ML estimates for real and hypothetical materials

Ba3(AsO4)2·8H2O (C2/m, No. 12) by ML-r²SCAN+rVV10 (remark: without LO-TO splitting) -> highest zone-center phonon 3668 cm-1
RbK2Gd(AsO4)2 (P-3m1) by ML-DFT (r2SCAN) (remark: without LO-TO splitting) -> highest zone-center phonon 942 cm-1
Bi3In3Te8 (Cmmm) by ML-r²SCAN+rVV10 (remark: without LO-TO splitting) -> highest zone-center phonon 146 cm-1
Ba2SrCeO6 (C2/m) by ML-DFT (r2SCAN) (remark: without LO-TO splitting) -> highest zone-center phonon 680 cm-1
AgSeH (Aem2, No. 39) by ML-r²SCAN+rVV10 (remark: without LO-TO splitting) -> highest zone-center phonon 2283 cm-1
Mg5CoO6 (C2/m, No. 12) by ML-r²SCAN+U (remark: without LO-TO splitting) -> highest zone-center phonon 588 cm-1
Ba8Cu4As3Os4O21 (Cmmm, No. 65) by ML-DFT (r2SCAN) (remark: without LO-TO splitting) -> highest zone-center phonon 774 cm-1
In2DyO4 (C2, No. 5) by ML-r²SCAN+U (remark: without LO-TO splitting) -> highest zone-center phonon 603 cm-1
CuAlGe2S6 (C2/c, No. 15) by ML-r²SCAN+rVV10 (remark: without LO-TO splitting) -> highest zone-center phonon 471 cm-1
SiSbS6 (Pmm2, No. 25) by ML-r²SCAN+rVV10 (remark: without LO-TO splitting) -> highest zone-center phonon 589 cm-1
Y3Ag2Al7 (R-3m) by ML-DFT (r2SCAN) (remark: without LO-TO splitting) -> highest zone-center phonon 389 cm-1
Ba3MgHf2O8 (C2/c, No. 15) by ML-DFT (r2SCAN) (remark: without LO-TO splitting) -> highest zone-center phonon 744 cm-1
AgPtO(PO4) (P-1, No. 2) by ML-DFT (r2SCAN) (remark: without LO-TO splitting) -> highest zone-center phonon 1042 cm-1
nickel(II) orthosilicate (Imma, No. 74) by ML-r²SCAN+U (remark: without LO-TO splitting) -> highest zone-center phonon 911 cm-1
Na3Al2As3 (Cmcm, No. 63) by ML-DFT (r2SCAN) (remark: without LO-TO splitting) -> highest zone-center phonon 390 cm-1
Pb3O(OH)2I2 (C2/m, No. 12) by ML-DFT (r2SCAN) (remark: without LO-TO splitting) -> highest zone-center phonon 3614 cm-1
Al2AsP (P21, No. 4) by ML-DFT (r2SCAN) (remark: without LO-TO splitting) -> highest zone-center phonon 437 cm-1
Mg2AlCd3GaSnAs12 (Pc) by ML-r²SCANh (remark: without LO-TO splitting) -> highest zone-center phonon 335 cm-1
Gd2NiMoSe2O13 (I41/acd) by ML-r²SCAN+U (remark: without LO-TO splitting) -> highest zone-center phonon 946 cm-1
Ca2W3O8 (P-1) by ML-r²SCAN+U (remark: without LO-TO splitting) -> highest zone-center phonon 727 cm-1
MgAu2O4 (I41/a, No. 88) by ML-r²SCANh (remark: without LO-TO splitting) -> highest zone-center phonon 662 cm-1
AlCdSi12As16PSe7 (Fdd2) by ML-DFT (r2SCAN) (remark: without LO-TO splitting) -> highest zone-center phonon 486 cm-1
tetrasodium orthosilicate (P-1, No. 2) by ML-hybrid DFT (HSE06) (remark: without LO-TO splitting) -> highest zone-center phonon 933 cm-1
C12H8Br2O2S (C2/c, No. 15) by ML-r²SCAN+U (remark: without LO-TO splitting) -> highest zone-center phonon 3111 cm-1